Learned estimates of DFT results for real and hypothetical materials

C7H8N4S [P21]
functional: ML-r²SCAN+rVV10 shifted to the HSE06 gap
optical anisotropy Δn in the long-wavelength limit: 0.35

CaCd(OH)2Cl2 [P3m1]
functional: ML-r²SCAN+rVV10 shifted to the HSE06 gap
optical anisotropy Δn in the long-wavelength limit: 0.0179

RbLi2TaSe4 [Ama2]
functional: ML-r²SCAN+rVV10 shifted to the HSE06 gap
optical anisotropy Δn in the long-wavelength limit: 0.029

PtGeAs [Pbca]
functional: ML-r²SCAN shifted to the HSE06 gap
optical anisotropy Δn in the long-wavelength limit: 0.53